Estimates from a network trained on simulations for known or invented materials.

Within ML-r2SCAN, Ti and Ge on each other's sites in Mg16Ti7GeO32 [C2] (charge: 0) is found to have a formation energy of a pair of neighbouring anti-site defects of -0.19 eV.

Within ML-r2SCAN, the N–Sr antisite pair in ordered Ba0.5Sr0.5N2O6 [Cc] (charge: 0) is found to have a formation energy of a pair of neighbouring anti-site defects of 5.19 eV.

The W–Lu antisite pair in LuW15O48 [P1] (charge: 0) was studied in ML-r²SCAN+U, where its formation energy of a pair of neighbouring anti-site defects equals 1.79 eV.

The U–P antisite pair in ordered Zr5.25Ti0.75U2P9 [P-31m] (charge: 0) was studied in ML-r2SCAN, where its formation energy of a pair of neighbouring anti-site defects equals 4.69 eV.

Within ML-r2SCAN, the Al–Ga antisite pair in ordered Ga0.75Al0.25N [P-43m] (charge: 0) is found to have a formation energy of a pair of neighbouring anti-site defects of -0.02 eV.

Sn and Te on each other's sites in Sn4TeSe3 [R3m] (charge: 0) was studied in ML-r²SCAN+rVV10, where its formation energy of a pair of neighbouring anti-site defects equals 1.43 eV.

Within ML-r2SCAN, the Mn–Ta antisite pair in MnTa3C4 [Pm-3m] (charge: 0) is found to have a formation energy of a pair of neighbouring anti-site defects of 0.73 eV.

Within ML-r2SCAN, the Sn–Mn antisite pair in Mn5Sn2 [P-1] (charge: 0) is found to have a formation energy of a pair of neighbouring anti-site defects of 0.87 eV.

Within ML-r²SCAN+rVV10, the Ca–S antisite pair in Ca3Mg2S5 [Fm-3m] (charge: 0) is found to have a formation energy of a pair of neighbouring anti-site defects of 9.32 eV.

Within ML-r2SCAN, the U–Re antisite pair in U2Zn3Re2S2O21 [Cc] (charge: 0) is found to have a formation energy of a pair of neighbouring anti-site defects of 2.28 eV.

Within ML-r2SCAN, the Hf–Co antisite pair in Hf2Co [I4/mcm] (charge: 0) is found to have a formation energy of a pair of neighbouring anti-site defects of 2.71 eV.

The Ba–Si antisite pair in Ba2Ga2SiO7 [P21] (charge: 0) was studied in ML-r2SCAN, where its formation energy of a pair of neighbouring anti-site defects equals 5.99 eV.